Estimates, from a fitted model

Columns: ML-estimated band gap [electron volts]; ML-estimated enthalpy of formation ΔH_f [eV/at.]; ML-estimated bulk modulus K [GPa]
SrMnSn2O6 (C2/c) = 2.31 -2.3 135
RbNd2CuSe4 = 1.59 -1.7 45.2
As2O2.91S0.09 = 3.75 -1.3 20.3
Y3InS6 (Cmc21) = 2.47 -2.0 72
Bi2W3O12 = 3.02 -1.9 68
B2Se0.24S2.76 = 2.71 -0.47 18.8
Cs2NaAlCl6 = 7.09 -2.2 21.7
Ir0.3Ge0.7 = 0.51 -0.31 173
InSb0.06As0.94 = 0.35 -0.28 58
Pb3In2(AsO4)4 = 3.44 -1.5 64
Ag2As2SrO7 = 2.88 -1.6 66
Fe(ClO3)3 (P63) = 2.92 -0.32 23.6
La4InPO9 = 4.45 -3.3 115
Sm0.96Eu0.04ClO = 4.74 -3.5 85
V0.92Mo0.08O2 = 0.76 -2.5 160
Li3TaS4 = 3.29 -1.3 22.1